ZnSe$_{0.9375}$Te$_{0.0625}$/In$_{0.6875}$Ga$_{0.3125}$As$_{0.5}$P$_{0.5}$, strained to GaAs (001)
functional: ML-HSE06+SOC
remark: this method failed a lab check
ΔE$_{c}$ (In$_{0.6875}$Ga$_{0.3125}$As$_{0.5}$P$_{0.5}$ relative to ZnSe$_{0.9375}$Te$_{0.0625}$): -0.42 eV

single-layer InSe on a Ni(111) electrode
functional: ML-r2SCAN+rVV10 with HSE06 band edges
remark: this method failed a lab check
barrier height Φ$_{Bn}$: 0.35 eV

orthorhombic Zn$_{3}$O$_{2}$Se (P2$_{1}$2$_{1}$2$_{1}$)
functional: ML-r2SCAN+rVV10
conduction-band effective mass: 0.166 m_0

C6H4Y3CsBr2O3 (P21/m), (010) surface, from the bulk band edges
functional: ML-r2SCAN+rVV10
valence band maximum below the vacuum level: 4.79 eV

amorphous Y$_{2}$O$_{3}$–Al$_{2}$O$_{3}$–SiO$_{2}$ (42.9 mol% Y$_{2}$O$_{3}$, 35.7 mol% Al$_{2}$O$_{3}$, 21.4 mol% SiO$_{2}$)
functional: ML-DFT-r2SCAN
remark: a learned potential made the glass
predicted band gap E$_{g}$ including band-tail states: 4.33 eV

triclinic TiNi$_{2}$Si$_{2}$O$_{8}$ (P$\bar{1}$), V$_{Ni}$ migration, ion charge: 2, path: the easiest
functional: ML-HSE06 on a learned potential's paths
migration energy ΔE$_{m}$: 1.45 eV

monolayer PtS2 on Ta2Se
functional: ML-r2SCAN+rVV10 with HSE06 band edges
remark: this method failed a lab check
barrier height Φ$_{Bn}$: 0.45 eV

amorphous Al$_{2}$O$_{3}$–SiO$_{2}$–Y$_{2}$O$_{3}$ (35.2 mol% Al$_{2}$O$_{3}$, 59.2 mol% SiO$_{2}$, 5.6 mol% Y$_{2}$O$_{3}$)
functional: an ML model of a learned potential
density ρ: 2.76 g/cm3

tetragonal Sn$_{3}$HfO$_{8}$ (P4$_{2}$/mmc)
functional: ML-DFT-r2SCAN
ε(0): 14.1

In0.1875Al0.8125N/ZnO on ZnO(10−10)
functional: ML-HSE06+SOC
remark: this method failed a lab check
ΔE$_{c}$ (ZnO relative to In$_{0.1875}$Al$_{0.8125}$N): -0.62 eV

(0 0 1) tetragonal BaLi$_{2}$GeO$_{4}$ surface (I$\bar{4}$2m)
functional: ML-DFT-r2SCAN
specific surface energy: 0.85 J m-2

amorphous Si64Mg31Mn5 oxide
functional: ML-DFT-r2SCAN
remark: a learned potential made the glass
predicted band gap E$_{g}$ including band-tail states: 3.68 eV

cubic Ag$_{2}$Ga$_{2}$TlRb$_{3}$F$_{12}$ (Fm$\bar{3}$m)
functional: ML-DFT-r2SCAN
E$_{f}$: -2.56 eV per atom

tetragonal AcHO (P4/nmm)
functional: ML-DD-r2SCANH with spin-orbit coupling
predicted bandgap: 4.71 eV

orthorhombic Al$_{2}$GeO$_{4}$Cl$_{2}$ (Pnma)
functional: ML-DFT-r2SCAN
remark: without LO-TO splitting
highest phonon wavenumber at q = 0 (without LO–TO splitting): 892 1/cm

CsBe4P3 (P4/mmm)
functional: ML-DFT-r2SCAN
conduction-band effective mass: 0.38 m_0

tetragonal Mg$_{4}$BaO$_{5}$ (I$\bar{4}$)
functional: ML-DFT-r2SCAN
ε$_{∞}$ (r2SCAN): 3.13

triclinic CuMn$_{2}$P$_{2}$O$_{8}$ (P$\bar{1}$)
functional: ML-r2SCAN+U and HSE06
ε(0): 7.1

NaGaWO5 (C2/c)
functional: ML-r2SCANh
ε(0): 30.5

(0 1 0) triclinic As$_{2}$S$_{3}$ surface (P$\bar{1}$), from the bulk band edges
functional: ML-DFT-HSE06
valence band maximum below the vacuum level: 6.23 eV

Cmc21 BaMgF4(010) on R-3c LaAlO3(11-20)
functional: ML-r2SCAN+rVV10 with HSE06 band edges
ΔE$_{v}$ (BaMgF$_{4}$ relative to LaAlO$_{3}$): -3.17 eV

Fm-3m Li3Sb(111) on Pm-3m KMgF3(100)
functional: ML-r2SCAN+rVV10
remark: this method failed a lab check
work of separation per unit area: 0.86 J m-2

SiC(10$\bar{1}$0) (4H structure) with a Ru(0001) overlayer
functional: ML-r2SCAN+rVV10 with HSE06 band edges
barrier height Φ$_{Bn}$: 1.75 eV

rhombohedral KErS$_{2}$(0001) on a hexagonal BN(0001) substrate
functional: ML-r2SCAN+rVV10 with HSE06 band edges
remark: 4f levels left out
ΔE$_{v}$ (KErS$_{2}$ relative to BN): 4.41 eV

rhombohedral CeLa$_{7}$O$_{12}$ (R$\bar{3}$c)
functional: ML-r2SCAN+rVV10
E$_{f}$: -3.73 eV per atom

monoclinic Ba$_{5}$B$_{3}$O$_{9}$F (Cm), V$_{Ba}$ migration, ion charge: 2, path: the easiest
functional: ML-r2SCAN on a learned potential's paths
migration energy ΔE$_{m}$: 0.97 eV

hexagonal TiCe$_{3}$Sb$_{5}$ (P6$_{3}$/mcm), Ce and Ti on each other's sites, charge: 0
functional: ML-r2SCAN+rVV10
total energy change on exchanging the positions of two nearby atoms: 2.50 eV

tetragonal Bi$_{2}$SrLi$_{2}$ (P4/nmm), Sr and Bi on each other's sites, charge: 0
functional: ML-r2SCAN+rVV10
total energy change on exchanging the positions of two nearby atoms: 2.82 eV

CsTi4P2OsO14 (P-3)
functional: ML-DFT (LDA)
remark: without LO-TO splitting
highest phonon wavenumber at q = 0 (without LO–TO splitting): 1075 1/cm

amorphous Ga$_{53}$Ge$_{23}$As$_{8}$Te$_{16}$ (at.%)
functional: ML-r2SCAN+rVV10
remark: a learned potential made the glass
elastic modulus: 64 GPa

cubic Zr$_{3}$Ba$_{4}$TeO$_{12}$ (Im$\bar{3}$m), at 300 K
functional: ML-DFT-r2SCAN
isotope-pure lattice thermal conductivity (LTC): 3.08 W/m·K

CaO(001) (rock salt structure) with a Ga(010) overlayer
functional: ML-r2SCAN+rVV10
remark: this method failed a lab check
interface separation energy: 0.66 J m-2